Machine-learning estimates, not calculations

We ran ML-r²SCAN+rVV10 on orthorhombic SiSe₂ (110) deposited on cubic SiGe (110) and found that its work of separation is 0.3 J/m².
We ran ML-r²SCAN+rVV10 on I4/mmm In(001) on R3c BiFeO3(11-20) (remark: this method failed a lab check: work of separation) and found that its work of separation is 1 J/m².